# Machine-learning estimates for materials that may not exist (not calculations)

ML-r2SCAN+rVV10 predicts that the (11-1) surface of CsHg5Br11 (C2/m) (from the bulk band edges) has an ionization energy of 6.80 eV.

ML-HSE06 hybrid DFT predicts that the (1 5 1) face of Sc$_2$InIO$_8$ (Cmmm) (from the bulk band edges) has an ionization energy of 8.20 eV.

ML-HSE06 hybrid DFT predicts that the (3 1 $\bar{2}$) face of CuZnGaTe$_3$ (copper zinc gallium telluride) (Cm) (from the bulk band edges) has an ionization energy of 5.07 eV.

ML-HSE06 hybrid DFT gives the (1 1 0) face of InAsF$_6$ (Fm$\bar{3}$m) (from the bulk band edges) an ionization energy of 7.76 eV.

ML-HSE06 hybrid DFT predicts that the (01$\bar{1}$11) face of diantimony trisulfide (R$\bar{3}$m) (from the bulk band edges) has an ionization energy of 5.13 eV.

ML-HSE06 hybrid DFT predicts that the (1 1 0) face of Pt$_5$SiO$_4$ (Pnnm) (from the bulk band edges) has an ionization energy of 6.39 eV.

ML-r2SCAN meta-GGA predicts that the (11$\bar{2}$0) face of indium monoantimonide (P6$_3$mc) (from the bulk band edges) has an ionization energy of 4.65 eV.

ML-HSE06 hybrid DFT gives the (2 1 1) face of Ra$_2$ScGaO$_5$ (radium scandium gallium oxide) (Imma) (from the bulk band edges) an ionization energy of 5.11 eV.